Surrogate-model predictions for possibly hypothetical materials (not simulated directly).

compound; symmetry; functional; double refraction at long wavelengths
KNaAl2Br8; R-3; ML-r2SCAN+rVV10 shifted to the HSE06 gap; 0.0050